Estimated by a model fitted to DFT

estimated r²SCAN+rVV10 gives Fm-3m Cu(111) on P4/mmm MnPt(101) a work of separation of 3.24 J/m².
estimated r²SCAN+rVV10 gives the Ni3B(010)/hexagonal MoS2(0001) interface (remark: this method failed a lab check: work of separation) a work of separation of 1.76 J/m².
estimated r²SCAN+rVV10 predicts that Pm-3m FeNi3(110) on P6/mmm SrAg5(0001) has a work of separation of 2.48 J/m².
estimated r²SCAN+rVV10 gives the VNi3(001)/NaI(100) interface (remark: this method failed a lab check: work of separation) a work of separation of 0.68 J/m².